Neural-network predictions for real and hypothetical materials (not simulated directly):

Lu₁₀Y₃Nd₃O₂₄ in P3₁, no. 144 was studied in ML-r2SCAN, where its εs equals 17. Zn₂K₂RbF₇ in I4/mmm, no. 139 was studied in ML-r²SCAN and r²SCAN+rVV10, where its εs equals 8. amorphous zirconium gallium tungsten oxide (Zr₀.₄₉Ga₀.₂₉W₀.₂₂O₂.₀₇₅) was studied in ML-r2SCAN (remark: a learned potential made the glass), where its zero-frequency dielectric constant equals 16. ordered Hf₁.₅Zr₀.₅P in Cmc2₁, no. 36 was studied in ML-r2SCAN, where its estimated electronic band gap equals 0.0 eV.